Properties predicted by machine learning for real and hypothetical materials (not calculations)

Within ML-HSE06 with spin–orbit coupling, the junction between InGaAs (In content 56.25%) and InAs, pseudomorphic on In0.3125Ga0.6875As(001) (remark: this method failed a lab check) is found to have a hole barrier from the first layer into the second of -0.14 eV.

Within ML-HSE06 with spin–orbit coupling, Mg0.125Cd0.1875Zn0.6875O/Mg0.375Zn0.625O on GaN(0001) (remark: this method failed a lab check) is found to have a hole barrier from the first layer into the second of 0.29 eV.

Within ML-HSE06 with spin–orbit coupling, the junction between In0.9375Ga0.0625As0.5625P0.4375 and InAlP (In content 68.75%), pseudomorphic on InP(110) (remark: this method failed a lab check) is found to have a hole barrier from the first layer into the second of 0.42 eV.

the junction between AlGaAs (Al content 25%) and AlAs, pseudomorphic on GaAs(110) was studied in ML-HSE06 with spin–orbit coupling (remark: this method failed a lab check), where its hole barrier from the first layer into the second equals 0.44 eV.